| crystal | symmetry | case | functional | remark | result |
|---|---|---|---|---|---|
| TiFPd$_{2}$ | P4/mmm | - | ML-r²SCAN | - | elastic constant (C12) 132 GPa |
| PdNi$_{3}$Cu$_{8}$La$_{6}$Ca$_{2}$ | Cmmm | - | ML-r²SCAN | - | interband ε2 (0.75 eV) 50 |
| Y$_{4}$NPtS$_{2}$ | P2/m | - | ML-r²SCAN | - | interband ε2 (1.5 eV) 6 |
| ZnNi$_{3}$La$_{2}$ | R-3m | - | ML-r²SCAN | - | Young's modulus 61 GPa |
| SrNiSn | P-1 | - | ML-r²SCAN | - | estimated band gap with spin-orbit coupling 0.0 eV |
| Ag$_2$BeGeSe$_4$ | I-42m | $\mathrm{V_{Ag}}$, growth conditions giving the lowest defect formation energy | ML-r2SCAN+rVV10 with HSE06 band edges | further charges may be stable | formation energy with Fermi level at valence band top (charge -1) 0.5 eV |
| BaPd2Ag3 | P6/mmm | - | ML-r²SCAN | - | mean interband ε2 from 800 to 2500 nm 20 |
| AgMnBr6 | P-1, #2 | - | ML-r2SCAN+rVV10 | - | cohesive energy 2.5 eV/atom |
| SrNbO$_{16}$Cl$_{5}$ | Cc | - | ML-r2SCAN shifted to the HSE06 gap | - | refractive index at long wavelengths 1.7 |
| Ga$_{6}$InLi$_{5}$ | Immm | - | ML-r²SCAN | - | interband ε2 (1 eV) 39 |
| ZnAuHf | P-62m | - | ML-r²SCAN | - | elastic constant (C44) 89 GPa |
| film of Cu(110) on BiSe$_{2}$(100) | - | - | ML-r2SCAN+rVV10 with HSE06 band edges | this method failed a lab check | hole barrier 0.5 eV |
| TlBa$_{2}$Sb$_{3}$ | P-4m2 | - | ML-r²SCAN | - | width of hyperbolic range 0.27 eV |
| InSb/InGaP (In content 87.5%) on GaP(001) | - | - | ML-HSE06 with spin–orbit coupling | - | estimated second layer's gap 1.4 eV |
| C$_{28}$H$_{16}$N$_{10}$NiS$_{4}$ | I-4 | - | ML-r2SCAN+rVV10 | - | estimated least direct gap with spin-orbit coupling 1.3 eV |
| CrSe (chromium(II) selenide) | P-6m2 | - | ML-r²SCAN | - | mean phonon frequency 153 cm-1 |